Neural-network predictions for known or invented materials (not calculations)

Q: What does ML-r²SCAN give for As3 Ni13 Os1 V1 (P2/m, No. 10)?
A: The visible transmittance T_vis at a film thickness of 10 nm is 17.6 %.

Q: What does ML-r²SCAN give for Al2 P2 Sc2 Ta1 Zn22 (C2/m, No. 12)?
A: The visible transmittance T_vis at a film thickness of 10 nm is 11.7 %.